Neural-network predictions for real and hypothetical materials (not simulated directly).

monoclinic GaCs₃Se₃ [C2/m]; ML-HSE06; estimated band gap: 3.18 eV
hexagonal Tc₂Co₄VHf₂Te₁₀ [P6₃mc]; ML-HSE06 with spin-orbit coupling; estimated band gap: 0.40 eV
GaAlSeS2 [P3c1]; ML-HSE06; estimated band gap: 2.88 eV
triclinic Pb₅Ru₅Zr₅Ca₅O₂₈ [P1̄]; ML-HSE06; estimated band gap: 1.35 eV
orthorhombic PuPtPb₂I₈ [I2₁2₁2₁]; ML-HSE06; estimated band gap: 1.38 eV
Sr2La2CuAg3Ge4 [P-3m1]; ML-HSE06; estimated band gap: 0.00 eV
W7MoSe16 [P-6m2]; ML-HSE06+D3; estimated band gap: 1.42 eV
tetragonal InRa₂O₃F [P4/nmm]; ML-HSE06; estimated band gap: 3.22 eV
rhombohedral Th₅P₄H₈ [R3̄m]; ML-HSE06; estimated band gap: 1.24 eV
triclinic CdCr₁₀BaBr₂₄ [P1]; ML-HSE06; estimated band gap: 1.75 eV
hexagonal SiInO₃ [P6₃cm]; ML-DD-RSH-CAM with spin-orbit coupling; estimated band gap: 4.90 eV
CeNiBP [P4/nmm]; ML-HSE06; estimated band gap: 0.00 eV